To the reader: each result here is what a machine-learned model estimates the named functional would give, not a calculation or measurement. Some random noise has been added.

System: an overlayer of Au(001) on IrSi(011) with 1/2 ML of S at the buried interface (remark: not checked against measurements); functional: ML-predicted DFT-r2SCAN; relaxed adhesion energy (work per area to split the interface, minimized over which surface keeps the impurity): about 0.4 J/m².
In this work, the interfacial work of separation (both surfaces relaxed, impurity retained by the one that binds it more strongly) for Y(0001) on MoN(10-10) with B at 3.1 atoms per nm² trapped beneath the film (remark: this method has passed no lab check, and failed one on pairs that react) at the ML-predicted r²SCAN+rVV10 level is 3.0 J/m².
The entry for CuZn(110) on MgO(110) with 9.4e14 atoms/cm² of N trapped beneath the film (remark: this method failed a lab check: a work of adhesion's change between two substrates) records the ML-predicted r²SCAN+rVV10 impurity-modified work of separation as 1.03 J/m².
[ML-predicted DFT-r2SCAN] The relaxed work of adhesion for TiN(001) on BaO-terminated BaTiO<sub>3</sub>(001) with 0.22 ML of Mn between them (remark: not checked against measurements) is 1.0 J/m².
The short answer is that the ML-predicted r²SCAN+rVV10 relaxed adhesion energy (work per area to split the interface, minimized over which surface keeps the impurity) for Nb(110) on B-terminated Ta<sub>2</sub>B(001) with Mg impurities at 1.3e15 cm⁻² trapped beneath the film (remark: this method has passed no lab check, and failed one on pairs that react) is 3.2 J/m².
The value we adopt for the ML-predicted r²SCAN+rVV10 film-substrate work of separation (including relaxation, with the impurity remaining on the surface where it is more stable) of Al-terminated Ti<sub>2</sub>AlN(0001) covered first with C impurities at 7.5e14 cm⁻² and then with TiAl(101) (remark: this method has passed no lab check, and failed one on pairs that react) is 3.0 J/m².
[ML-predicted DFT-r2SCAN] The work of separation for the interface between Pd(001) and RuO<sub>2</sub>(101) containing 7.5 C atoms per square nanometre (remark: not checked against measurements) is 1.44 J/m².
For reference, the ML-predicted DFT-r2SCAN relaxed separation work (lower of the values for leaving the impurity on the film or on the substrate) for the In(101)/TiN(110) interface with 0.19 ML of Mn (remark: not checked against measurements) is 1.8 J/m².
What does ML-predicted DFT-r2SCAN give for the relaxed work of separation of Ir(111) on baddeleyite-structured ZrO<sub>2</sub>(001) with H at a dose of 1.1e15 cm^-2 trapped beneath the film (remark: not checked against measurements)? 0.3 J/m².
Our ML-predicted r²SCAN+rVV10 estimate of the work of separation after relaxation for an overlayer of Ag(001) on HfSi(111) with Cl at a coverage of 1.17 ML at the buried interface (remark: this method has passed no lab check, and failed one on pairs that react) is about 0.5 J/m².
In the case of the La(001)/La<sub>2</sub>O<sub>3</sub>(0001) stack with N at an areal density of 5.2 nm^-2 between the layers (remark: this method failed a lab check: a work of adhesion's change between two substrates), the work of separation after relaxation from ML-predicted r²SCAN+rVV10 is 1.3 J/m².
